ML-r2SCAN + SOC predicts that CuAlTeS in #9 has a linear spin-splitting coefficient of the conduction band of 0.1959 eV Å.

ML-HSE06 + SOC gives the MgSe0.6875S0.3125–GaSb0.3125As0.6875 heterointerface, strained to InAs0.4375P0.5625 (001) an estimated bandgap of the second layer of 0.467 eV.